In0.5Al0.125Ga0.375P/Si1−xGex (x = 0.09375) heterostructure, pseudomorphic on Si0.71875Ge0.28125(110) / ML-HSE06+SOC (remark: this method failed a lab check) / CBO (Si0.90625Ge0.09375 relative to In0.5Al0.125Ga0.375P) -0.32 eV
Hg0.3125Mg0.6875Se0.75Te0.25/In0.8125Al0.1875As0.9375Sb0.0625 heterostructure, pseudomorphic on GaSb(001) / ML-HSE06+SOC (remark: this method failed a lab check) / CBO (In0.8125Al0.1875As0.9375Sb0.0625 relative to Hg0.3125Mg0.6875Se0.75Te0.25) -0.40 eV
In0.875Al0.125As0.1875P0.8125/GaAs1−xPx (x = 0.3125) heterostructure, pseudomorphic on InAs(001) / ML-HSE06+SOC (remark: this method failed a lab check) / CBO (GaAs0.6875P0.3125 relative to In0.875Al0.125As0.1875P0.8125) -0.18 eV
In0.5625Al0.4375As0.25P0.75/In0.125Al0.6875Ga0.1875As0.875P0.125 on GaAs(001) / ML-HSE06+SOC (remark: this method failed a lab check) / CBO (In0.125Al0.6875Ga0.1875As0.875P0.125 relative to In0.5625Al0.4375As0.25P0.75) -0.02 eV
ZnS/Ge heterostructure, pseudomorphic on GaAs(001) / ML-HSE06+SOC (remark: this method failed a lab check) / CBO (Ge relative to ZnS) -0.09 eV
GaAs0.9375Sb0.0625/Ge on GaSb(110) / ML-HSE06+SOC (remark: this method failed a lab check) / CBO (Ge relative to GaAs0.9375Sb0.0625) -0.05 eV
ZnxCd1−xTe (x = 0.0625)/CdTe heterostructure, pseudomorphic on In0.3125Ga0.6875Sb(001) / ML-HSE06+SOC (remark: this method failed a lab check) / CBO (CdTe relative to Zn0.0625Cd0.9375Te) -0.01 eV
GaSb/Si1−xGex (x = 0.1875) heterostructure, pseudomorphic on In0.5Al0.5As(001) / ML-HSE06+SOC (remark: this method failed a lab check) / CBO (Si0.8125Ge0.1875 relative to GaSb) -0.86 eV